Estimated by a model fitted to DFT

Crystal	Method	Remark	Result
orthorhombic Si2CN4(100)/tetragonal MgF2(100) interface	surrogate r2SCAN+rVV10	-	interface separation energy 1.41 J/m2
Sr(001)/ReB2(11−20) interface	surrogate r2SCAN+rVV10	this method has passed no lab check, and failed one on pairs that react	work of interfacial separation per unit area 2.33 J/m2
hexagonal Hf5Si3(10-10)/pyrochlore La2Zr2O7(110) interface	surrogate r2SCAN+rVV10	this method failed a lab check: work of separation	interface separation energy 1.48 J/m2
Fm-3m ZrN(100) on Fmmm Rb2P3(001)	surrogate r2SCAN+rVV10	this method failed a lab check: work of separation	interface separation energy 0.3 J/m2
P63/mmc Hf(0001) on Fm-3m BaO(100)	surrogate r2SCAN+rVV10	this method failed a lab check: work of separation	interface separation energy 1.49 J/m2
Mg(0001)/LiGaO2(100) interface	surrogate r2SCAN+rVV10	this method failed a lab check: a work of adhesion's change between two substrates	work of interfacial separation per unit area 1.59 J/m2
monoclinic Ir4Si5(001)/orthorhombic Ru2Si(100) interface	surrogate r2SCAN+rVV10	-	interface separation energy 4.85 J/m2
trigonal Tm2O2S(0001)/tetragonal Sr2ZnN2(001) interface	surrogate r2SCAN+rVV10	-	interface separation energy 0.96 J/m2
hexagonal Dy(0001)/orthorhombic GdAlO3(110) interface	surrogate r2SCAN+rVV10	this method failed a lab check: work of separation	interface separation energy 1.99 J/m2
tetragonal CuGaS2(110)/orthorhombic Rb2PtS2(001) interface	surrogate r2SCAN+rVV10	-	interface separation energy 0.4 J/m2
hexagonal Co(10-10)/orthorhombic Hf3AlN(001) interface	surrogate r2SCAN+rVV10	-	interface separation energy 4.06 J/m2
fcc Pb(100)/monoclinic SrAl4O7(110) interface	surrogate r2SCAN+rVV10	this method failed a lab check: work of separation	interface separation energy 0.8 J/m2
tetragonal MoO2(001)/Chevrel-phase Mo3Te4(10-11) interface	surrogate r2SCAN+rVV10	-	interface separation energy 1.21 J/m2
monoclinic NiPS3(001)/hexagonal perovskite Ba5Nb4O15(0001) interface	surrogate r2SCAN+rVV10	-	interface separation energy 0.46 J/m2
tetragonal MgF2(100)/tetragonal ZnGeP2(110) interface	surrogate r2SCAN+rVV10	-	interface separation energy 0.27 J/m2
Fm-3m BaSe(100) on I4/mmm Rb2CaH4(001)	surrogate r2SCAN+rVV10	-	interface separation energy 0.52 J/m2